Approximate values from a learned model for real and hypothetical materials (not simulated directly).

V6MnGa5 [F-43m], (210) surface; ML-DFT (r2SCAN); γ_surf: 1.92 J/m2
ScY [P4/nmm, tetragonal], (001) slab; ML-r2SCAN+D4; γ_surf: 1.00 J/m2
KLiCuTaS4 [Ama2, orthorhombic], (010) slab; ML-DFT (r2SCAN); γ_surf: 0.15 J/m2
D019 Ni3Sn, (20-21) slab; ML-DFT (r2SCAN); γ_surf: 1.63 J/m2
Li5Ta12N20 [C2/m, monoclinic], (101) slab; ML-DFT (r2SCAN); γ_surf: 1.26 J/m2
TaFeBa2 [Pmn2_1, orthorhombic], (110) slab; ML-DFT (r2SCAN); γ_surf: 0.34 J/m2
YAl2ZnGeN5 [Pmn2_1, orthorhombic], (210) slab; ML-r2SCAN+rVV10; γ_surf: 1.93 J/m2
GeAu2 [I4/mmm, tetragonal], (211) slab; ML-DFT (r2SCAN); γ_surf: 0.49 J/m2
NiIn2S4 [P4122], (210) surface; ML-DFT (r2SCAN); γ_surf: 0.64 J/m2
BaCaNi [C2/m, monoclinic], (010) slab; ML-r2SCAN+rVV10; γ_surf: 0.42 J/m2
CoCdMgTe3 [Cm, monoclinic], (21-1) slab; ML-r2SCAN+rVV10; γ_surf: 0.47 J/m2
Cs2PtBr6 [Fm-3m, cubic], (110) slab; ML-r2SCAN+rVV10; γ_surf: 0.21 J/m2
Pt5B6S12 [P-62m], (10-11) surface; ML-DFT (r2SCAN); γ_surf: 0.60 J/m2
Nd2SbS [P-6m2, hexagonal], (11-20) slab; ML-r2SCAN+rVV10; γ_surf: 1.00 J/m2
InP [P-42_1m, tetragonal], (001) slab; ML-r2SCAN+rVV10; γ_surf: 0.99 J/m2
NdPtSn [P-62m, hexagonal], (10-10) slab; ML-DFT (r2SCAN); γ_surf: 1.23 J/m2